formula, symmetry, functional, onset of direct absorption at 1 per μm [eV]
LaTlGeS₄, Cc, ML-r2SCAN+rVV10 shifted to the HSE06 gap, 3.4
YLa₃Cs₄Se₈, R3̄m, ML-r2SCAN+rVV10 shifted to the HSE06 gap, 3.1